Estimates, from a fitted model

Columns: ML-estimated lattice part of the thermal conductivity [W/(m K)]; ML-estimated atomic volume [Å³]; ML-estimated formation enthalpy [eV/atom]; ML-estimated bulk modulus [gigapascals]
Ni$_{1.8}$Ge$_{0.2}$Si: 3.40 11.55 -0.47 187
Sr$_2$Mn$_3$Ge$_{18}$Pd$_{13}$: 1.85 16.94 -0.48 115
BeSiAs$_2$: 78 18.75 -0.29 87
Ce3Ni2Sb7: 2.02 25.1 -0.82 77
MgPPd: 2.53 15.84 -0.72 108
Ag$_3$VSe$_4$: 0.98 26.4 -0.34 23.9
Ni$_6$ZnS$_8$: 6.9 15.28 -0.51 98
CuIn$_{0.12}$Ga$_{0.88}$Se$_2$: 4.45 22.1 -0.57 65
GaBa$_3$Sb$_3$: 0.81 37.5 -1.03 30.6
KSe: 0.75 35.3 -1.10 18.3
CaNi$_{1.576}$As$_2$Pd$_{0.394}$: 3.13 16.87 -0.71 90
RbSe (I4/mcm): 0.68 39.6 -1.09 16.0
CuCaSi: 4.29 20.0 -0.41 67
Sr0.5Ca0.5Ni2As2: 3.21 17.27 -0.69 66
Ce$_2$Pd$_{1.9}$Pt$_{1.1}$: 2.27 21.3 -0.94 99
NiCoSb: 4.13 14.38 -0.17 143